Estimates for ideal, clean interfaces

## Y2BiO2(001)/TaN(10-10) (P-6m2) junction
ML-predicted r2SCAN+rVV10 results
work of separation per unit area: 2.8 J/m²

## P-3m1 Ag2F(10-10) on P63mc MgTe(10-10)
ML-predicted r2SCAN+rVV10 results
remark: this method failed a lab check: work of separation
work of separation per unit area: 1.2 J/m²

## ScNi2(100)/bcc W(100) junction
ML-predicted r2SCAN+rVV10 results
work of separation per unit area: 4.9 J/m²

## P63/mmc Mg(0001) on Fddd TiGe2(010)
ML-predicted r2SCAN+rVV10 results
work of separation per unit area: 1.5 J/m²

## Ir3Ge7(110)/Ti3Ge(110) junction
ML-predicted r2SCAN+rVV10 results
work of separation per unit area: 2.9 J/m²

## Hf(0001)/rutile-structured RuO2(101)
ML-predicted r2SCAN+rVV10 results
remark: this method has passed no lab check, and failed one on pairs that react
interface separation energy: 5.9 J/m²

## Cmcm YSi(111) on Fm-3m Co2MnSi(111)
ML-predicted r2SCAN+rVV10 results
work of separation per unit area: 3.5 J/m²

## Ni3C(10-14)/TaRu(101) junction
ML-predicted r2SCAN+rVV10 results
work of separation per unit area: 4.5 J/m²

## Pm-3m MgPd(110) on Cmcm ZrGe2(010)
ML-predicted r2SCAN+rVV10 results
work of separation per unit area: 2.5 J/m²

## I-42d CuGaSe2(103) on I4/mmm Ba2ZnN2(110)
ML-predicted r2SCAN+rVV10 results
work of separation per unit area: 1 J/m²

## NdMg2(110)/RuAl(100) junction
ML-predicted r2SCAN+rVV10 results
work of separation per unit area: 4.2 J/m²

## Mo2GaC(0001)/HgIn(10-14) junction
ML-predicted r2SCAN+rVV10 results
work of separation per unit area: 2.9 J/m²

## PdCoO2(01-12)/Ni3C(01-12) junction
ML-predicted r2SCAN+rVV10 results
work of separation per unit area: 2.7 J/m²

## P63/mmc Ho(0001) on P-3m1 Ni2In3(01-11)
ML-predicted r2SCAN+rVV10 results
work of separation per unit area: 2.7 J/m²

## Fd-3m NdPt2(110) on P2/c YTaO4(001)
ML-predicted r2SCAN+rVV10 results
remark: this method failed a lab check: work of separation
work of separation per unit area: 1.5 J/m²

## Fm-3m TaC(100) on F-43m ZrCoBi(100)
ML-predicted r2SCAN+rVV10 results
remark: this method failed a lab check: work of separation
work of separation per unit area: 2.2 J/m²

## CuRhO2(01-12)/ThCu2P2(10-11) junction
ML-predicted r2SCAN+rVV10 results
work of separation per unit area: 1.8 J/m²

## YGe3(010)/YbPd(111) junction
ML-predicted r2SCAN+rVV10 results
work of separation per unit area: 2.8 J/m²

## Fm-3m LaSb(100) on Fm-3m Pb(111)
ML-predicted r2SCAN+rVV10 results
work of separation per unit area: 0.9 J/m²

## Ru2B3(10-12)/YSi(010) junction
ML-predicted r2SCAN+rVV10 results
work of separation per unit area: 3 J/m²

## TaAs2(20-1)/Ba3P2O8(01-15) junction
ML-predicted r2SCAN+rVV10 results
remark: this method failed a lab check: work of separation
work of separation per unit area: 0.7 J/m²

## Pt2Te3(0001)/IrGe(101) junction
ML-predicted r2SCAN+rVV10 results
work of separation per unit area: 1.1 J/m²

## Ti(0001)/PbTi3O7(001) junction
ML-predicted r2SCAN+rVV10 results
remark: this method failed a lab check: work of separation
work of separation per unit area: 3.7 J/m²

## LaMg(100)/CuPN2(101) junction
ML-predicted r2SCAN+rVV10 results
remark: this method failed a lab check: work of separation
work of separation per unit area: 3.8 J/m²

## P-4m2 InGaP2(001) [zincblende (100)] on P4/nmm BaHfN2(001)
ML-predicted r2SCAN+rVV10 results
work of separation per unit area: 1.4 J/m²

## In(101)/Zn(0001) junction
ML-predicted r2SCAN+rVV10 results
work of separation per unit area: 1 J/m²

## Ar(111)/wurtzite CuI(10-10) junction
ML-predicted r2SCAN+rVV10 results
work of separation per unit area: 0.1 J/m²

## Y2GeO5(20-1)/BeF2(01-11) junction
ML-predicted r2SCAN+rVV10 results
work of separation per unit area: 1.8 J/m²

## NiAl(110)/Mo2C(010) junction
ML-predicted r2SCAN+rVV10 results
work of separation per unit area: 3.8 J/m²

## Ni3S2(10-11)/CoGa(110) junction
ML-predicted r2SCAN+rVV10 results
work of separation per unit area: 1.9 J/m²

## AlTi4N3(0001)/Ni3S2(01-12) junction
ML-predicted r2SCAN+rVV10 results
work of separation per unit area: 4.1 J/m²

## InGaP2(100) [zincblende (110)]/RuAl2(001) junction
ML-predicted r2SCAN+rVV10 results
work of separation per unit area: 1.8 J/m²